Neural-network predictions for known or invented materials

ML-r²SCAN predicts that the (010) surface of Cs2KCo(CN)6 [P21/c] has a surface energy of 0.22 J/m².

ML-r²SCAN gives the (20-1) face of monoclinic GaPO4 [C2/m, monoclinic] an ionization energy of 8.25 eV.

ML-r²SCAN+U gives triclinic SrMgNi(PO4)2 [P-1, triclinic] (remark: without LO-TO splitting) a highest zone-center phonon of 1149 cm⁻¹.

ML-r²SCAN+rVV10 predicts that amorphous Te74Na26 oxide (remark: a learned potential made the glass) has a Young's modulus of 39.5 GPa.

ML-r²SCAN with HSE06's shift gives amorphous (SiO2)0.876(Ta2O5)0.067(B2O3)0.056 (remark: a learned potential made the glass; this method failed a lab check) an estimated Tauc gap of 5.83 eV.

ML-r²SCAN with HSE06 band edges gives a substitutional lithium impurity at the strontium site in cubic ordered Sr0.5Ca1.5Si [Fm-3m, cubic] (under the most favorable growth conditions for the defect) (remark: further charges may be stable) a formation energy with Fermi level in mid gap of 0.82 eV.

an ML model of a dielectric-dependent hybrid+SOC gives the β-Ga2O3/β-(Al0.75Ga0.25)2O3 heterojunction, pseudomorphic on β-Al0.75In0.25GaO3(010) (remark: this method failed a lab check) a hole barrier from the first layer into the second of 0.14 eV.

ML-r²SCAN predicts that triclinic In6Ga [P-1, triclinic] has a formation energy of 0.03 eV per atom.